Surrogate-model predictions

| crystal | system | method | remark | result |
|---|---|---|---|---|
| diamond | nearest-neighbour configuration of the Ti-on-C substitution and a single Mg atom replacing C | estimated HSE06 | shallow levels aren't counted | transition level above valence band (0/-1) 3.8 eV |
| β-Si3N4 | Be on the Si site next to interstitial Cr | ML-estimated HSE06 | - | binding energy of the pair in charge state -2 0.67 eV |
| orthorhombic Si2N2O | mobile interstitial Ar, q = -2 | surrogate HSE06 | - | diffusion barrier 1.22 eV |
| zinc-blende GaP | Be on Ga's site next to interstitial Mn | ML-estimated HSE06 | shallow levels aren't counted | location of ε(+1/0) above the valence band edge 0.91 eV |